Rough figures, taken from calculations and perturbed at random.

We consider InP/In0.625Al0.375As0.625P0.375 on InP(110), for which the approximate HSE06 + spin-orbit coupling Ec(second layer) - Ec(first layer) is 0.13 eV.
Using approximate DFT-HSE06, we find that the binding energy (EF at midgap, > 0 is attractive) for the Cl_Te-Ag_Cd complex in cadmium telluride (CdTe) is about 0.6 eV.
The approximate DFT-r2SCAN relative energy of the most stable configuration found at 3.61 Å separation (q = -1, closest pair set to zero) for Ca on Zr's site next to F on O's site in monoclinic ZrO2 (P21/c) is 0.3 eV.
The entry for the N_O-Ge_La complex in hexagonal lanthana (remark: the host may rearrange around Ge_La–N_O(-2)) records the approximate DFT-r2SCAN metastable trap level Et − Ev (-/2-) as about 2.16 eV.
